Output of a DFT surrogate for possibly hypothetical materials (not simulated directly):

We ran ML-r2SCAN on Au2Ca2In3Ir (Cm, no. 8) and found that its plasmonic quality −ε1/ε2 at 633 nm is 0.3.
When EuOSbTe2 (P4/nmm, no. 129) is calculated with ML-r²SCAN+rVV10, the states at Fermi level is 0.7 per eV per atom.
When Na4S5Zn3 (Pnma, no. 62) is calculated with ML-r²SCAN shifted to the HSE06 gap, the onset of direct absorption at 10 per μm is 4.3 eV.
When Ge6Pt5RhSb2Tb4 (Pmm2, no. 25) is calculated with ML-r2SCAN (remark: 4f moments left out), the magnetic moment is 0.00 μB per atom.
When CuMgO2 (C2/m, no. 12) is calculated with ML-r²SCAN+U and HSE06, the birefringence is 0.32.
We ran ML-r2SCAN on BaP8Pt2Sr3Y6 (P4/mmm, no. 123) and found that its longitudinal sound speed is 4.8 km/s.
We ran ML-HSE06 + SOC on the Hg0.0625Cd0.9375S0.3125Se0.5Te0.1875/InAs0.9375Sb0.0625 interface, pseudomorphic on InAs(001) and found that its estimated first layer's gap is 1.2 eV.
When Cs15Ga3Mn4Sr3Ti (Pm, no. 6) is calculated with ML-r2SCAN (remark: probably metallic, and in good metals electrons carry most of the heat), the minimum lattice thermal conductivity is 0.20 W/(m K).
When SrPdMoO6 (P-31c) is calculated with ML-r2SCAN, the distance to the next conduction band is 0.0 eV.
We ran ML-r2SCAN on AuMgSe3Sr (P21/m, no. 11) and found that its estimated band gap with spin-orbit coupling is 0.0 eV.
We ran ML-r2SCAN on CaZr3Pt12 (Pnma) and found that its reflectance (650 nm) is 58 %.
We ran ML-r²SCAN+U on Fe2Na6O13Sn2 (Pc, no. 7) and found that its magnetic moment is 0.00 μB per atom.
When MgSb2F12 (magnesium hexafluoroantimonate) (C2, no. 5) is calculated with ML-r²SCAN+rVV10 and r²SCAN, the largest shear thickness coupling k2 is 1 %.
We ran ML-r2SCAN on Co6YbZn (P4/mmm, no. 123) and found that its states at Fermi level is 0.8 per eV per atom.
We ran ML-r²SCAN shifted to the HSE06 gap on LiMnSb (P4/nmm, no. 129) and found that its birefringence at 589 nm is 0.3.
When MgMnO9Ti3Zn (P3, no. 143) is calculated with ML-r²SCAN+U shifted to the HSE06 gap, the refractive index at 589 nm (across c) is 2.3.
When O5SiSnZn (C2/c, no. 15) is calculated with ML-r²SCAN+rVV10, the electron density of states mass is 0.4 m_e.
When the In0.875Ga0.125P/In0.0625Al0.1875Ga0.75As0.75Sb0.25 interface, pseudomorphic on GaAs(001) is calculated with ML-HSE06 + SOC, the estimated second layer's gap is 1.1 eV.
When Al2S2Se (I41md, no. 109) is calculated with ML-r²SCAN+rVV10, the elastic constant (C44) is 25 GPa.
When BaMoO4 (barium molybdate) (P21/c, no. 14) is calculated with ML-r2SCAN, the bulk over shear modulus is 2.4.
We ran ML-r²SCAN+rVV10 on orthorhombic Pd3S(110)/trigonal ZrSe2(0001) and found that its shortest distance across is 2.4 Å.
When C13H8AuN3Al2 (C2, no. 5) is calculated with ML-r²SCAN+rVV10, the density is 2.3 g/cm³.
We ran ML-r2SCAN on Ga9Pt2Tb3 (Immm, no. 71) (remark: 4f levels left out) and found that its estimated band gap with spin-orbit coupling is 0.0 eV.
We ran ML-r2SCAN on CdO6Ra2ScY (P-1, no. 2) (300 K) and found that its isochoric heat capacity is 2.2 MJ/(m³ K).
When BaSr3La2As2O12 (P-1) is calculated with ML-HSE06, the estimated least direct gap with spin-orbit coupling is 5.5 eV.
When Ga2Ge4In2Sc5Y5 (Cmce, no. 64) is calculated with ML-r2SCAN, the reflectance (550 nm) is 47 %.
We ran ML-r2SCAN on AsGeHf4N2 (P-6m2, no. 187) and found that its Poisson ratio is 0.27.
We ran ML-r2SCAN on AgGe4Pd2 (R-3m, no. 166) and found that its interband ε2 (1.5 eV) is 27.
We ran ML-r²SCAN+U on O10PtTe2V2 (P-1, no. 2) (300 K) and found that its median free path (heat carriers) is 28 nm.
When Ba2INaO6 (Fm-3m, no. 225) is calculated with ML-r2SCAN, the hole Frohlich coupling is 6.
When B2CaGeO6 (R-3, no. 148) is calculated with ML-r2SCAN, the refractive index is 1.8.
We ran ML-r²SCAN+rVV10 on Br12Ce3Cl9Cs7Mn (I-4, no. 82) and found that its distance to the next valence band of its spin is 0.15 eV.